Estimated by a model fitted to DFT

{"compound": "P42/mnm SnO2(100) on Pm-3m KTaO3(110)", "method": "surrogate r2SCAN+rVV10", "work of separation per unit area [J/m²]": 1.4}
{"compound": "rhombohedral Sb₂TeSe₂(0001) with a MgCu2-type YNi₂(100) overlayer", "method": "surrogate r2SCAN+rVV10", "remark": "this method failed a lab check: work of separation", "work of separation per unit area [J/m²]": 2.3}
{"compound": "body-centered cubic Li(111) with a trigonal Ti₆O(0001) overlayer", "method": "surrogate r2SCAN+rVV10", "work of separation per unit area [J/m²]": 2}
{"compound": "P-62m Pt2Ge(10-11) on Im-3m Ta(100)", "method": "surrogate r2SCAN+rVV10", "work of separation per unit area [J/m²]": 5.4}
{"compound": "cubic RbBr(110) with a hexagonal LaGa₂(101̄1) overlayer", "method": "surrogate r2SCAN+rVV10", "remark": "this method failed a lab check: work of separation", "work of separation per unit area [J/m²]": 0.4}
{"compound": "P213 CoSi(100) on Cmce Ba5Sb4(100)", "method": "surrogate r2SCAN+rVV10", "remark": "this method failed a lab check: work of separation", "work of separation per unit area [J/m²]": 1.7}
{"compound": "rhombohedral KHoS₂(101̄4) with a body-centered cubic Nb(110) overlayer", "method": "surrogate r2SCAN+rVV10", "remark": "this method failed a lab check: work of separation", "work of separation per unit area [J/m²]": 1.6}
{"compound": "cubic LaPb₃(100) with a 3C-Ag(111) overlayer", "method": "surrogate r2SCAN+rVV10", "work of separation per unit area [J/m²]": 1.6}
{"compound": "P6/mmm TiB2(10-12) on Fm-3m Ag(110)", "method": "surrogate r2SCAN+rVV10", "work of separation per unit area [J/m²]": 2.5}
{"compound": "tetragonal Sr₂TiO₄(001) with a rhombohedral KLaO₂(101̄4) overlayer", "method": "surrogate r2SCAN+rVV10", "work of separation per unit area [J/m²]": 1.5}
{"compound": "F-43m CuI(110) on Cmce LaOS(110)", "method": "surrogate r2SCAN+rVV10", "work of separation per unit area [J/m²]": 0.6}
{"compound": "tetragonal TiAl₃(001) with an orthorhombic Ir₂Si(001) overlayer", "method": "surrogate r2SCAN+rVV10", "work of separation per unit area [J/m²]": 4.4}
{"compound": "antifluorite Na₂O(110) with a cubic LaCd(110) overlayer", "method": "surrogate r2SCAN+rVV10", "remark": "this method failed a lab check: work of separation", "work of separation per unit area [J/m²]": 1.9}
{"compound": "tetragonal GeO₂(100) with a hexagonal Mg(101̄1) overlayer", "method": "surrogate r2SCAN+rVV10", "remark": "this method failed a lab check: work of separation", "work of separation per unit area [J/m²]": 1.9}
{"compound": "tetragonal FeNi(101) with a rutile-type RuO₂(100) overlayer", "method": "surrogate r2SCAN+rVV10", "work of separation per unit area [J/m²]": 3.7}
{"compound": "Pmn21 Ag3PS4(100) on P63/mmc GaS(0001)", "method": "surrogate r2SCAN+rVV10", "work of separation per unit area [J/m²]": 0.3}
{"compound": "B1 LiF(100) with a tetragonal CoPt(001) overlayer", "method": "surrogate r2SCAN+rVV10", "remark": "this method failed a lab check: work of separation", "work of separation per unit area [J/m²]": 0.9}
{"compound": "cubic HgF₂(100) with a cubic YNiBi(100) overlayer", "method": "surrogate r2SCAN+rVV10", "work of separation per unit area [J/m²]": 3.1}
{"compound": "In(101) on BN(0001) (layered boron nitride structure)", "method": "surrogate r2SCAN+rVV10", "remark": "this method failed its lab check", "interface separation energy [J/m²]": 0.3}
{"compound": "rhombohedral perovskite LaCuO₃(011̄2) with a cubic Nb₃Sn(100) overlayer", "method": "surrogate r2SCAN+rVV10", "work of separation per unit area [J/m²]": 6.7}
{"compound": "orthorhombic Y₃TaO₇(100) with a pyrochlore Bi₂Ru₂O₇(110) overlayer", "method": "surrogate r2SCAN+rVV10", "remark": "this method failed a lab check: work of separation", "work of separation per unit area [J/m²]": 2}
{"compound": "P63/mmc Ti3Al(0001) on P21/c MoO2(100)", "method": "surrogate r2SCAN+rVV10", "work of separation per unit area [J/m²]": 3.9}
{"compound": "cubic ScN(100) with a fcc Cu(100) overlayer", "method": "surrogate r2SCAN+rVV10", "remark": "this method failed a lab check: work of separation", "work of separation per unit area [J/m²]": 1.6}
{"compound": "cubic Mg₂Sn(111) with an orthorhombic RuB₂(100) overlayer", "method": "surrogate r2SCAN+rVV10", "remark": "this method failed a lab check: work of separation", "work of separation per unit area [J/m²]": 1.8}